Rough figures, taken from calculations and perturbed at random

Q: What does approximate hybrid DFT (HSE06) give for the vacancy in diamond cubic Si?
A: The (0/-) level relative to the valence band maximum is 1.34 eV.